# Properties predicted by machine learning

ML-r²SCAN+rVV10 with HSE06 band edges gives an In(101) contact to InSe(0001) [P-6m2] (remark: this method failed a lab check) an electron injection barrier of -0.28 eV.
ML-r²SCAN+rVV10 with HSE06 band edges gives a LiPd(10-11) contact to NiO(100) (remark: this method failed a lab check) an electron injection barrier of 2.39 eV.
ML-r²SCAN+rVV10 with HSE06 band edges gives a Nb(110) contact to MgAs4(100) (remark: this method failed a lab check) an electron injection barrier of 0.87 eV.
ML-r²SCAN+rVV10 with HSE06 band edges gives Cmcm TiSi2(010) on P-3m1 BaMg2Bi2(0001) (remark: this method failed a lab check) an electron injection barrier of 0.35 eV.
ML-r²SCAN+rVV10 with HSE06 band edges predicts that a CoSi2(111) contact to CaSO4(001) (remark: this method failed a lab check) has an electron injection barrier of 3.98 eV.
ML-r²SCAN+rVV10 with HSE06 band edges gives a PrCd(100) contact to ZnO(10-10) (remark: this method failed a lab check; 4f levels left out) an electron injection barrier of -0.24 eV.
ML-r²SCAN+rVV10 with HSE06 band edges gives a Zr5Te4(100) contact to Ba2NF(10-14) (remark: this method failed a lab check) an electron injection barrier of 0.39 eV.
ML-r²SCAN+rVV10 with HSE06 band edges gives Pm-3n W(111) on Pnma GeSe(100) (remark: this method failed a lab check) an electron injection barrier of 0.41 eV.
ML-r²SCAN+rVV10 with HSE06 band edges gives a TaSe3(001) contact to trigonal Si3N4(10-10) (remark: this method failed a lab check) an electron injection barrier of 4.73 eV.
ML-r²SCAN+rVV10 with HSE06 band edges gives a Hf5Ge3(0001) contact to Be2C(111) (remark: this method failed a lab check) an electron injection barrier of 0.96 eV.
ML-r²SCAN+rVV10 with HSE06 band edges predicts that a NbP(001) contact to KTaO3(110), fit 2 (remark: this method failed a lab check) has an electron injection barrier of -0.12 eV.
ML-r²SCAN+rVV10 with HSE06 band edges predicts that a Pt2Si3(0001) contact to SmSI(0001) (remark: this method failed a lab check; 4f levels left out) has an electron injection barrier of 0.64 eV.